Estimated by a model fitted to DFT

crystal & theory & remark & result \\
\hline
Cr (110) deposited on FeNi$_3$ (100) & ML-predicted r2SCAN+rVV10 & - & work of interfacial separation 5.16 J/m² \\
Fe(110) on Mo-ended Mo3Si(001) (A15 structure) & ML-predicted r2SCAN+rVV10 & this method has passed no lab check, and failed one on pairs that react & work of separation (WoS) 4.98 J/m² \\
hexagonal GaN (10-10) deposited on ZnSiO$_3$ (100) & ML-predicted r2SCAN+rVV10 & - & work of interfacial separation 2.19 J/m² \\
Ta(110) on Ta-ended Ta2B(001) (CuAl2 structure) & ML-predicted r2SCAN+rVV10 & this method has passed no lab check, and failed one on pairs that react & work of separation (WoS) 4.96 J/m² \\